These calculated values have been blurred a little, so none is exact.

The conduction offset (film less substrate) for P21/c La2SiO5(100) on P42/nmc ZrO2(001), according to approximate r2SCAN+rVV10 with HSE06 band edges, is 2.5 eV.
With exchange and correlation described by approximate r2SCAN+rVV10 with HSE06 band edges, the conduction offset (film less substrate) for I-42m Cu2ZnGeS4(110) on F-43m AlSb(110) is about -0.31 eV.
The approximate r2SCAN+rVV10 with HSE06 band edges result for the conduction offset (film less substrate) of a rhombohedral BaSnF6(10-10)/monoclinic HfZrO4(001) [ferroelectric hafnia (100)] stack is about -1.79 eV.
Using approximate r2SCAN+rVV10 with HSE06 band edges, we find that the conduction offset (film less substrate) for WSe<sub>2</sub>(0001) [P6<sub>3</sub>/mmc] on SrCN<sub>2</sub>(01-12) [R-3m] is about -3.16 eV.
The predicted conduction offset (film less substrate) for MoO<sub>3</sub>(100) [Pnma] on Na<sub>2</sub>PtO<sub>2</sub>(001) [Immm], using approximate r2SCAN+rVV10 with HSE06 band edges, is -1.9 eV.
In the case of Pbcn BiVO4(010) on R-3 CaSnO3(0001), the conduction offset (film less substrate) from approximate r2SCAN+rVV10 with HSE06 band edges is -3.64 eV.
Using approximate r2SCAN+rVV10 with HSE06 band edges, we find that the conduction offset (film less substrate) for WSe<sub>2</sub>(0001) [P6<sub>3</sub>/mmc] on AgInO<sub>2</sub>(11-20) [R-3m] is about 0.57 eV.
The value we adopt for the approximate r2SCAN+rVV10 with HSE06 band edges conduction offset (film less substrate) of Fm-3m K2S(110) on Ima2 Ca2Al2O5(010) is about -0.9 eV.
For reference, the approximate r2SCAN+rVV10 with HSE06 band edges conduction offset (film less substrate) for P21/c SrNb2O6(010) on I-42d CuAlSe2(110) is -0.32 eV.
The approximate r2SCAN+rVV10 with HSE06 band edges conduction offset (film less substrate) for InGaP<sub>2</sub>(100) [P-4m2] [zincblende (110)] on Al<sub>2</sub>TiO<sub>5</sub>(010) [Cmcm] is 0.04 eV.
This section concerns RbYS<sub>2</sub>(0001) [R-3m] on BaMg<sub>2</sub>Bi<sub>2</sub>(0001) [P-3m1], whose conduction offset (film less substrate) in approximate r2SCAN+rVV10 with HSE06 band edges is 3.0 eV.
